Learned estimates of DFT results for materials that may not exist (not calculations).

Task: estimate the ML-RPBE result for a Ti₅Si₂Sb(0 1 0) slab (Cmcm).
Answer: sulfur adsorption energy calculated with the RPBE functional -2.9 eV

Task: estimate the ML-r2SCAN+rVV10 result for amorphous Ta96La4 oxide (remark: a learned potential made the glass).
Answer: per-atom formation energy -3.1 eV per atom

Task: estimate the ML-r2SCAN with HSE06 band edges result for PdSn on 4H-SiC(000-1) (remark: this method failed a lab check).
Answer: n-type barrier height 1.4 eV

Task: estimate the ML-r2SCAN+rVV10 result for C2/m Ni3Sn4(001) on P-3m1 SrZn2As2(0001) (remark: this method failed a lab check).
Answer: ideal work of separation (W_sep) 1.2 J/m²

Task: estimate the ML-r2SCAN with hybrid band edges result for the GaAs/amorphous Al₀.₉Zn₀.₁O₁.₄₅ interface (remark: a learned potential made the glass; this method failed a lab check).
Answer: CBO (insulator relative to the semiconductor) 1.9 eV

Task: estimate the ML-r2SCAN+U and HSE06 result for h-YFeO₃ (P6₃/mmc).
Answer: high-frequency relative permittivity 4.5

Q: What does ML-r2SCAN+rVV10 with HSE06 band edges give for a PdP₂O₆(210) (Pmna)/Li₂CeN₂(0001) (P3̄m1) stack?
A: The valence band step from the substrate to the film is -1.4 eV.

Q: What does ML-HSE06+D3 give for Hf₂Ge₂WS₈ (Pnma)?
A: The high-frequency relative permittivity is 8.

Task: estimate the ML-r2SCAN+rVV10 with HSE06 band edges result for R3m BaTiO3(11-20) on P-4m2 CdZnTe2(001) [zincblende (100)].
Answer: valence band step from the substrate to the film -2.9 eV

Q: What does ML-r2SCAN give for La₅Zn₃Ga₂Cu₁₀ (Fm3̄m)?
A: The E_form is -0.2 eV per atom.

Task: estimate the ML-r2SCAN with HSE06 band edges result for substitutional P on the O site (PO) in K₂Na₄Be₂O₅ (P4₂/mnm) (Δμ at the growth limit of lowest defect ΔH_f) (remark: further charges may be stable).
Answer: midgap formation energy 3.2 eV

Task: estimate the ML model of the study of adsorption in HSE06 (starting from r2SCAN's structures) result for the (021) surface of MnSiO3 (Pbcn).
Answer: OH adsorption energy (HSE06) 0.3 eV

Q: What does ML-r2SCAN give for MgGa10Mo2Ru17 (P-62m)?
A: The E_form is -0.2 eV per atom.

Q: What does ML-r2SCAN+U give for Ag₂Mg₂SiO₅ (P1̄)?
A: The ε(0) is 10.

Q: What does ML-HSE06 + spin-orbit coupling give for the Al₀.₂₅In₀.₇₅As/Al₀.₃₁₂₅Ga₀.₆₈₇₅As₀.₆₈₇₅Sb₀.₃₁₂₅ heterojunction, pseudomorphic on AlAs₀.₃₇₅Sb₀.₆₂₅(001) (remark: this method failed a lab check)?
A: The valence band step from the second layer to the first layer is -0.4 eV.

Task: estimate the ML-r2SCAN+rVV10 with HSE06 band edges result for an O vacancy defect (VO) in BiYO₃ (P2₁/m) (Δμ at the growth limit of lowest defect ΔH_f) (remark: further charges may be stable).
Answer: midgap formation energy 1.0 eV

Task: estimate the ML-r2SCAN result for ZrNiZn₂ (Pmmn).
Answer: G-modulus 47 GPa

Q: What does ML-r2SCAN give for Ta₂O₅ (P4₁2₁2)?
A: The estimated E_gap is 3.6 eV.

Q: What does ML-PBEsol give for a HfNbMg₆(1 0 1) slab (P4/mmm)?
A: The E_vac − E_F is 3.7 eV.

Task: estimate the ML-r2SCAN+U result for Nb₆Cl₅O₄F₅ (Pnnm).
Answer: high-frequency relative permittivity 5.2

Task: estimate the ML model of a dielectric-dependent hybrid + spin-orbit coupling result for β-Al0.75Ga1.25O3/β-Al1.5Ga0.5O3 on β-Ga2O3(−201) (remark: this method failed a lab check).
Answer: conduction band step from the first layer to the second layer 0.6 eV

Q: What does ML-r2SCAN give for HfTaBi (P4/nmm)?
A: The G-modulus is 21 GPa.

Q: What does ML-r2SCAN+rVV10 give for ML HfSe₂ on a Ni(111) electrode?
A: The work of adhesion W_adh for rigid separation is 1.1 J/m².

Task: estimate the ML-r2SCAN result for Sm₇VS₄Se₈ (Pbam).
Answer: effective hole mass 6 m_e